Surrogate-model predictions

wurtzite AlN, I_N-N_i pair / ML-estimated HSE06 / complex binding energy for total charge +2 -0.31 eV
4H-SiC (P63mc), Cl_Si-Ti_Si pair / ML-HSE06 / binding energy with the Fermi level at the conduction band's bottom 0.6 eV
monoclinic HfO2 (P21/c), N atom occupying an O site next to Sc at a Hf site / estimated HSE06 / binding energy of the complex formed via N_O(+2) + Sc_Hf(-1) → N_O–Sc_Hf(+1) 0.81 eV
C (Fd-3m), Mg interstitial in charge state 0, diamond-cubic / ML-predicted r2SCAN / migration barrier 1.89 eV
tetragonal SrTiO3 (I4/mcm), Ga_Sr substitution paired with a Mg_Ti substitution / ML-predicted HSE06 / fixed-charge binding energy for Ga_Sr(+1) + Mg_Ti(-2) → Ga_Sr–Mg_Ti(-1) 0.2 eV
wurtzite GaN, single O interstitial and the Be interstitial on neighbouring sites / ML-predicted HSE06 / pair binding energy (Be_i(+2) + O_i(-2) → Be_i–O_i(0)) 2.81 eV
θ-Al2O3, interstitial Be atom and an interstitial N atom side by side / ML-estimated HSE06 (remark: shallow levels aren't counted) / transition level above valence band (+2/+1) 1.13 eV
silicon, Si vacancy next to a Na_i interstitial / surrogate HSE06 (remark: shallow levels aren't counted) / charge transition level (+1/0) below the conduction band minimum 0.91 eV
cubic GaSb, Lu atom occupying a Ga site next to P at a Ga site / ML-HSE06 (remark: shallow levels aren't counted) / +2/0 level, VBM-referenced 0.39 eV
SiGe, ordered as zinc blende (the real alloy is random), Co interstitial in the first coordination shell of the V_Si defect / ML-HSE06 / binding energy of the neutral pair 1.88 eV
bulk hexagonal BN, F_N-Co_i pair / surrogate HSE06 / binding energy (attraction positive) for F_N(0) + Co_i(+1) → F_N–Co_i(+1) 1.27 eV
β-Ga2O3, Mo on Ga's site next to interstitial Ni / ML-HSE06 (remark: shallow levels aren't counted) / transition level for +3/+2 relative to the VBM 1.94 eV
zinc-blende ZnS, complex of aluminum on the zinc site and a lithium atom at an interstitial site / ML-estimated HSE06 / stabilization energy of the pair in Al_Zn(+1) + Li_i(+1) → Al_Zn–Li_i(+2) -0.44 eV
β-Si3N4, Hf on Si's site next to Y on Si's site / ML-predicted HSE06 (remark: shallow levels aren't counted) / E(-1/-2) − E_VBM 5.02 eV
α-quartz SiO2, Y substituting for Si immediately neighbouring the O monovacancy / surrogate HSE06 / binding energy evaluated at mid-gap 2.03 eV
monoclinic ZrO2, La on the Zr sublattice adjacent to one S atom in place of a host O atom / ML-predicted HSE06 / reaction energy gain for La_Zr(-1) + S_O(0) → La_Zr–S_O(-1) 0.35 eV